Estimated by a model fitted to DFT

{"formula": "BaZnO2 (01-12)/ZnIn2Te4 (100) interface", "xc": "surrogate r2SCAN+rVV10", "ideal work of separation [J/m2]": 0.51}
{"formula": "P63/mcm Sc5Si3(0001) on Fm-3m SrF2(111)", "xc": "surrogate r2SCAN+rVV10", "remark": "this method failed a lab check: work of separation", "ideal work of separation [J/m2]": 0.81}
{"formula": "Al (111)/YPd3 (110) interface", "xc": "surrogate r2SCAN+rVV10", "ideal work of separation [J/m2]": 3.63}
{"formula": "P-3m1 TiTe2(0001) on Fm-3m Rh(110)", "xc": "surrogate r2SCAN+rVV10", "ideal work of separation [J/m2]": 1.86}